Surrogate-model predictions

Compound  Functional  Remark  Result
orthorhombic niobium monoboride (010)/cubic AuZn(100) stack  ML-predicted r2SCAN+rVV10  -  separation work 4.49 J m-2
tetragonal CuMnAs(001)/cubic YMg(100) stack  ML-predicted r2SCAN+rVV10  -  separation work 2.94 J m-2
aluminum(001)/C54-type titanium disilicide (010)  ML-predicted r2SCAN+rVV10  this method has passed no lab check, and failed one on pairs that react  ideal work of separation (W_sep) 2.58 J m-2
tantalum nitride (101̄1) [P6̄2m]/rhombohedral bismuth(011̄2) stack  ML-predicted r2SCAN+rVV10  -  separation work 1.39 J m-2